Approximate values from a learned model for materials that may not exist.

SrY$_{2}$Cu [P4/mmm]
functional: ML-DFT-r2SCAN
mean interband ε2 from 800 to 2500 nm: 31.6

H25Au7C21IN6O2 [P21/c]
functional: ML-r²SCAN+rVV10 shifted to the HSE06 gap
refractive index at long wavelengths: 2.08